- junction between AlAs and Cd0.5625Zn0.4375S, coherently strained to (110)-oriented Ge: ML-HSE06+SOC predicted bandgap of Zn0.4375Cd0.5625S 2.49 eV